Estimates, from a fitted model

compound | ML-estimated static dielectric constant
CrO10PdS2Sc | 7.3
Zn0.96Y0.04O (P63mc) | 8.7
Ca4Ga3GdO10 | 12.7
GeP4Pb10S2O24 | 28.3
Er3B5Rh2O15 | 9.6
Li0.05Ti0.02Zn0.465Ni0.465O | 14.3
SrLa8H4O15 | 26.0
Sr3Nb2NiO9 | 29.5
In1.9Fe0.1O3.01 | 12.8
Ba3FeP2Se9 | 11.4
Eu2Mo3O8 | 17.6
Ca3LaV3O12 | 11.1
La2ZnSnO6 | 22.1
BeSiAs2 | 10.6
Cd0.93Zn0.07As2 | 17.0
NdTiTaO5.88Au0.12 | 47.8